Values estimated by a neural network for known or invented materials.

When Fe3IrB3 [Cmcm] is calculated with ML-r2SCAN, the largest local spin moment inside an integration sphere is 2.6 Bohr magnetons. When triclinic B2 Bi2 O7 V1 [P-1, #2] is calculated with ML-r²SCAN+U, the largest local spin moment inside an integration sphere is 2.0 Bohr magnetons. We ran ML-r²SCAN+rVV10 on C12H12CuN2O6 [Cc] and found that its largest local spin moment inside an integration sphere is 0.7 Bohr magnetons. We ran ML-r²SCAN+rVV10 on CsGdS4 [P4/nbm] and found that its largest local spin moment inside an integration sphere is 7.1 Bohr magnetons.